Machine-learning estimates, not calculations

In6WO12(0001) [R-3]/MoS2(0001) [P63/mmc] interface by ML-estimated r²SCAN+rVV10 => interfacial work of separation 0.37 J m-2
Fe4N(111) [Pm-3m]/MgPd(111) [Pm-3m] interface by ML-estimated r²SCAN+rVV10 => interfacial work of separation 2.96 J m-2